Estimates for ideal, clean interfaces

I4/mmm NbPd3(001) on I4/mmm Bi2O2Te(103) by ML-predicted r²SCAN+rVV10 (remark: this method failed a lab check: work of separation) → work of separation per unit area 2.54 J/m²
LiZn (111) (Fd-3m)/WSe<sub>2</sub> (0001) (P6<sub>3</sub>/mmc) junction by ML-predicted r²SCAN+rVV10 (remark: this method failed a lab check: work of separation) → work of separation per unit area 0.62 J/m²
TeO<sub>2</sub> (100) (P4<sub>1</sub>2<sub>1</sub>2)/Y<sub>2</sub>SiO<sub>5</sub> (11-1) (C2/c) junction by ML-predicted r²SCAN+rVV10 → work of separation per unit area 1.07 J/m²
Pt (111) on a NiSi (011) substrate by ML-predicted r²SCAN+rVV10 (remark: this method has passed no lab check, and failed one on pairs that react) → interface separation energy 4.05 J/m²
MgAl<sub>2</sub>O<sub>4</sub> (110) (Fd-3m)/LaInO<sub>3</sub> (001) (Pnma) junction by ML-predicted r²SCAN+rVV10 → work of separation per unit area 2.53 J/m²
Ti<sub>3</sub>Al (20-21) (P6<sub>3</sub>/mmc)/Pd<sub>4</sub>Se (100) (P-42<sub>1</sub>c) junction by ML-predicted r²SCAN+rVV10 → work of separation per unit area 5.06 J/m²
VB (010) (Cmcm)/KSnAs (10-10) (P6<sub>3</sub>mc) junction by ML-predicted r²SCAN+rVV10 (remark: this method failed a lab check: work of separation) → work of separation per unit area 2.58 J/m²
CuPN<sub>2</sub> (110) (I-42d)/CuInTe<sub>2</sub> (103) (I-42d) junction by ML-predicted r²SCAN+rVV10 → work of separation per unit area 0.78 J/m²
Mg (0001) on a MgB<sub>2</sub> (10−11) substrate by ML-predicted r²SCAN+rVV10 (remark: this method has passed no lab check, and failed one on pairs that react) → interface separation energy 1.84 J/m²
TmAu (110) (Pm-3m)/Pt (100) (Fm-3m) junction by ML-predicted r²SCAN+rVV10 → work of separation per unit area 4.56 J/m²
rhombohedral RbLaS2(10-11)/orthorhombic SnS(100) by ML-predicted r²SCAN+rVV10 → work of separation per unit area 0.32 J/m²
Pbca ZnAs(001) on Fm-3m PbS(100) by ML-predicted r²SCAN+rVV10 → work of separation per unit area 0.46 J/m²
TaO<sub>2</sub> (110) (P4<sub>2</sub>/mnm)/BaWO<sub>4</sub> (101) (I4<sub>1</sub>/a) junction by ML-predicted r²SCAN+rVV10 (remark: this method failed a lab check: work of separation) → work of separation per unit area 1.11 J/m²
MnAl (201) (P4/mmm)/LaAsTe (001) (Pnma) junction by ML-predicted r²SCAN+rVV10 (remark: this method failed a lab check: work of separation) → work of separation per unit area 1.5 J/m²
Bi (0001) (R-3m)/Ti<sub>3</sub>SiC<sub>2</sub> (0001) (P6<sub>3</sub>/mmc) junction by ML-predicted r²SCAN+rVV10 → work of separation per unit area 2.05 J/m²
CuTe (001) (Pmmn)/Ti<sub>5</sub>Si<sub>4</sub> (100) (P4<sub>1</sub>2<sub>1</sub>2) junction by ML-predicted r²SCAN+rVV10 → work of separation per unit area 1.69 J/m²